Calculated results with some random noise added

The Sc_Zr-Si_Zr pair in monoclinic ZrO2 was studied in approximate HSE06 (remark: the host may rearrange around Sc_Zr–Si_Zr(+1); the host may rearrange around Sc_Zr–Si_Zr(+2)), where its transition level above valence band (+2/+1) equals 0.29 eV. A nearest-neighbor pair of Si at a Ga site and substitutional S on the O sublattice in β-Ga2O3 was studied in approximate HSE06 (remark: S_O–Si_Ga(+7) may not be converged; S_O–Si_Ga(+5) has rearranged away from the named sites; S_O–Si_Ga(+5) may not be converged; the host may rearrange around S_O–Si_Ga(+5); the host may rearrange around S_O–Si_Ga(+7)), where its transition level above valence band (+7/+5) equals 0.54 eV. Within approximate HSE06, the 1NN complex of substitutional C on the B site with an empty N lattice site in cubic BN (remark: C_B–v_N can rearrange into a lower defect; v_N can rearrange into a lower defect) is found to have a binding energy for C_B(+1) + v_N(+1) → C_B–v_N(+2) of -0.06 eV. A complex of carbon replacing an oxygen atom and a silicon atom occupying a hafnium site in o-HfO2 (Pca21) was studied in approximate HSE06, where its pair binding energy at total charge +1 equals 2.53 eV.